According to ML-r2SCAN+rVV10, a zirconium(0001) contact to monolayer platinum ditelluride has an ideal work of separation (unrelaxed) of 2.17 J/m².
At the ML-r2SCAN meta-GGA level, MgScTi3Al6Cu6 (P4/mmm, tetragonal) shows an estimated band gap E_g of 0.00 eV.